Estimates for ideal, clean interfaces

According to ML-predicted r2SCAN+rVV10, a Ta(110)/FeSi-structured CoSi(001) stack (remark: this method has passed no lab check, and failed one on pairs that react) has a W_sep of 4.6 J/m^2.